Machine-learning estimates, not calculations

{"compound": "TaSe3(001) on ZrSiS(001)", "method": "surrogate r2SCAN+rVV10", "work of separation per unit area [J m⁻²]": 0.32}
{"compound": "A15 W(100) on TlCl(110)", "method": "surrogate r2SCAN+rVV10", "remark": "this method failed a lab check: work of separation", "work of separation per unit area [J m⁻²]": 1.32}
{"compound": "interface between Li(110) and CaF2(110)", "method": "surrogate r2SCAN+rVV10", "remark": "this method failed a lab check: a work of adhesion's change between two substrates", "interface separation energy [J m⁻²]": 0.78}
{"compound": "Na2Te(111) on RbLaS2(0001)", "method": "surrogate r2SCAN+rVV10", "work of separation per unit area [J m⁻²]": 0.47}
{"compound": "rock-salt NbN(100) on BaSiN2(010)", "method": "surrogate r2SCAN+rVV10", "remark": "this method failed a lab check: work of separation", "work of separation per unit area [J m⁻²]": 0.55}
{"compound": "Ba2PCl(0001) on CaMg2N2(0001)", "method": "surrogate r2SCAN+rVV10", "work of separation per unit area [J m⁻²]": 0.27}
{"compound": "interface between Re(0001) and Al-terminated AlB2(0001)", "method": "surrogate r2SCAN+rVV10", "remark": "this method has passed no lab check, and failed one on pairs that react", "interface separation energy [J m⁻²]": 4.14}
{"compound": "PrH2(111) on TaP(001)", "method": "surrogate r2SCAN+rVV10", "work of separation per unit area [J m⁻²]": 2.89}
{"compound": "MgAu(110) on RuAl(111)", "method": "surrogate r2SCAN+rVV10", "work of separation per unit area [J m⁻²]": 2.97}
{"compound": "PtAl(110) on Th(100)", "method": "surrogate r2SCAN+rVV10", "work of separation per unit area [J m⁻²]": 3.57}
{"compound": "Fm-3m Ag(111) on F-43m BN(111)B", "method": "surrogate r2SCAN+rVV10", "remark": "this method failed a lab check: work of separation", "work of separation per unit area [J m⁻²]": 1.12}
{"compound": "NiSb(10-10) on AuZn(100)", "method": "surrogate r2SCAN+rVV10", "work of separation per unit area [J m⁻²]": 1.72}
{"compound": "Pnma CoB(001) on Fddd Ag2SO4(001)", "method": "surrogate r2SCAN+rVV10", "remark": "this method failed a lab check: work of separation", "work of separation per unit area [J m⁻²]": 1.97}
{"compound": "Cu(111) on Ta2C(01−11) (anti-CdI2 structure)", "method": "surrogate r2SCAN+rVV10", "remark": "this method has passed no lab check, and failed one on pairs that react", "interface separation energy [J m⁻²]": 3.34}
{"compound": "Pnma Pt3Ge2(101) on Im-3m Fe(110)", "method": "surrogate r2SCAN+rVV10", "work of separation per unit area [J m⁻²]": 3.22}
{"compound": "AcOBr(001) on In4Se3(010)", "method": "surrogate r2SCAN+rVV10", "work of separation per unit area [J m⁻²]": 0.22}
{"compound": "CuAl(001) on Ag(100)", "method": "surrogate r2SCAN+rVV10", "work of separation per unit area [J m⁻²]": 2.64}
{"compound": "PdHg(110) on Li3P(0001)", "method": "surrogate r2SCAN+rVV10", "remark": "this method failed a lab check: work of separation", "work of separation per unit area [J m⁻²]": 0.92}
{"compound": "Sc(0001) on ThO2(111) (fluorite structure)", "method": "surrogate r2SCAN+rVV10", "remark": "this method failed a lab check: a work of adhesion's change between two substrates", "interface separation energy [J m⁻²]": 1.54}
{"compound": "In(101) on AlF3(10-11)", "method": "surrogate r2SCAN+rVV10", "remark": "this method failed a lab check: work of separation", "work of separation per unit area [J m⁻²]": 0.24}
{"compound": "Zr5Te6(10-11) on ThCl4(101)", "method": "surrogate r2SCAN+rVV10", "remark": "this method failed a lab check: work of separation", "work of separation per unit area [J m⁻²]": 0.35}
{"compound": "Fm-3m MnSe(100) on C2/m Ga2O3(100)", "method": "surrogate r2SCAN+rVV10", "work of separation per unit area [J m⁻²]": 0.59}
{"compound": "V(100) on BaAgSb(10-10)", "method": "surrogate r2SCAN+rVV10", "remark": "this method failed a lab check: work of separation", "work of separation per unit area [J m⁻²]": 1.34}
{"compound": "Nb2C(011) on BaAg5(10-10)", "method": "surrogate r2SCAN+rVV10", "work of separation per unit area [J m⁻²]": 2.08}
{"compound": "P4/mmm TiAl(101) on R-3c Ni3C(01-12)", "method": "surrogate r2SCAN+rVV10", "work of separation per unit area [J m⁻²]": 4.49}
{"compound": "RbTbSe2(10-11) on Bi2MgO6(110)", "method": "surrogate r2SCAN+rVV10", "work of separation per unit area [J m⁻²]": 1.01}
{"compound": "ilmenite-type CaSnO3(01-12) on RuAs2(001)", "method": "surrogate r2SCAN+rVV10", "work of separation per unit area [J m⁻²]": 1.71}
{"compound": "tetragonal YSi2(101) on Sm2O2Te(102)", "method": "surrogate r2SCAN+rVV10", "remark": "this method failed a lab check: work of separation", "work of separation per unit area [J m⁻²]": 1.29}
{"compound": "YMg(100) on SrPd2(100)", "method": "surrogate r2SCAN+rVV10", "work of separation per unit area [J m⁻²]": 2.77}
{"compound": "Mg2Si(110) on cubic ZnS(110)", "method": "surrogate r2SCAN+rVV10", "work of separation per unit area [J m⁻²]": 0.78}
{"compound": "Fddd TiGe2(001) on Pnma SrCaSn(001)", "method": "surrogate r2SCAN+rVV10", "remark": "this method failed a lab check: work of separation", "work of separation per unit area [J m⁻²]": 1.5}
{"compound": "Immm V3B4(001) on P4/nmm BaHCl(001)", "method": "surrogate r2SCAN+rVV10", "remark": "this method failed a lab check: work of separation", "work of separation per unit area [J m⁻²]": 0.69}